However they are worded, all statements below give machine-learned estimates of the named method's results, not calculations or measurements. Some random noise has been added.

The interfacial work of separation (both surfaces relaxed, impurity retained by the one that binds it more strongly) for TaN-terminated ε-TaN-type TaN(112̄1) covered first with 11.4 atoms/nm² of O and then with Cr(110) (remark: not checked against measurements), according to ML-estimated r2SCAN meta-GGA, is 1.8 J m⁻².
Using ML-estimated r2SCAN meta-GGA, we find that the separation energy per unit area (after relaxation, impurity kept on the side that minimizes the energy) for a film of Sb(0001) on Si-terminated W₅Si₃(110) with Cr at 1.38 monolayer coverage at the interface (remark: not checked against measurements) is 2.0 J m⁻².
The work of adhesion (energy per area to part the interface into relaxed surfaces, leaving the impurity where the energy is lower) obtained with ML-estimated r2SCAN+rVV10 for baddeleyite-type ZrO₂(1̄11) coated with Re(0001), with a sheet density of 8.3e14 H atoms per cm² at the boundary (remark: this method failed a lab check: a work of adhesion's change between two substrates) is about 0.7 J m⁻².
Estimated separation energy per unit area (after relaxation, impurity kept on the side that minimizes the energy) for an overlayer of Ta(110) on bixbyite-type In₂O₃(110) with 2.8 atoms of F per square nanometre at the buried interface (remark: not checked against measurements) (ML-estimated r2SCAN meta-GGA): 2.6 J m⁻².
Applied to Bi(0001) deposited over a sheet density of 1.0e15 H atoms per cm² on Mo-terminated SrMoO₃(001) (remark: not checked against measurements), ML-estimated r2SCAN meta-GGA gives the relaxed separation work (lower of the values for leaving the impurity on the film or on the substrate) as 0.2 J m⁻².
Applied to TiN(001)/Al-terminated V₂AlC(0001) with 1.0e15 atoms/cm² of B between film and substrate (remark: not checked against measurements), ML-estimated r2SCAN meta-GGA gives the relaxed work of separation (cost per unit area of detaching the film, with the impurity on the more favourable face) as 1.6 J m⁻².
The film-substrate work of separation (including relaxation, with the impurity remaining on the surface where it is more stable) obtained with ML-estimated r2SCAN meta-GGA for Ni(001) in contact with tetragonal zirconia-type ZrO₂(101) across an interface containing 9.9 S atoms per square nanometre (remark: not checked against measurements) is 0.1 J m⁻².
In the case of WC-terminated W₂C(110) covered first with 1/4 ML of B and then with Ca(001) (remark: this method has passed no lab check, and failed one on pairs that react), the impurity-modified work of separation from ML-estimated r2SCAN+rVV10 is about 2.66 J m⁻².
Within the ML-estimated r2SCAN meta-GGA approximation, the relaxed work of separation (impurity left on the energetically preferred surface) for Pd(111) in contact with β-silicon nitride-type Si₃N₄(101̄0) across an interface containing an amount of F equivalent to 3/4 ML (remark: not checked against measurements) takes the value about 0.7 J m⁻².
Q: What is the ML-estimated r2SCAN+rVV10 work of separation after relaxation for an overlayer of Ba(110) on TiC(110) with 5.7 atoms of F per square nanometre at the buried interface (remark: this method has passed no lab check, and failed one on pairs that react)? A: 2.2 J m⁻².
The short answer is that the ML-estimated r2SCAN+rVV10 relaxed adhesion energy (work per area to split the interface, minimized over which surface keeps the impurity) for a layer of Ni(001) on a substrate of PtCoO₂(011̄2) with Cl impurities at 9.4e14 cm⁻² sandwiched between them (remark: this method has passed no lab check, and failed one on pairs that react) is 0.6 J m⁻².
Property: relaxed separation work; system: Ir(001) deposited over S impurities at 1.1e15 cm⁻² on β-gallia-type Al₂O₃(100) (remark: this method failed a lab check: a work of adhesion's change between two substrates); ML-estimated r2SCAN+rVV10 value: 0.62 J m⁻².
Density functional theory with ML-estimated r2SCAN meta-GGA puts the work of separation (relaxed separated slabs minus the joined interface, per unit area, with the impurity on its preferred side) for the V(110)/LaAlO₃(112̄0) boundary decorated with 1.4e15 atoms/cm² of C (remark: not checked against measurements) at 0.62 J m⁻².
Result for the Al(111)/V-terminated VB₂(0001) interface with 3.2 atoms of Mn per square nanometre (remark: not checked against measurements), ML-estimated r2SCAN meta-GGA level, relaxed separation energy per unit area: 4.1 J m⁻².
Result for Au(001) in contact with Y₂SiO₅(1̄11) across an interface containing C at a coverage of 1/4 ML (remark: not checked against measurements), ML-estimated r2SCAN meta-GGA level, work of separation (relaxed, with the impurity staying on whichever surface gives the lower energy): 0.1 J m⁻².
The predicted relaxed work of separation for the In(101)/YAlO₃(100) stack with an amount of Zr equivalent to 1.18 ML between the layers (remark: not checked against measurements), using ML-estimated r2SCAN meta-GGA, is 2.5 J m⁻².
The ML-estimated r2SCAN+rVV10 data give the relaxed adhesion energy (work per area to split the interface, minimized over which surface keeps the impurity) for the interface between Zn(0001) and C49-type TiSi₂(001) containing 2.8e14 B atoms per square centimetre (remark: this method has passed no lab check, and failed one on pairs that react) as 1.27 J m⁻².
For the Co(0001)/rutile-type TiO₂(100) interface after the addition of Mn at 0.33 monolayer coverage (remark: not checked against measurements), ML-estimated r2SCAN meta-GGA gives the relaxed work of separation as 1.53 J m⁻².
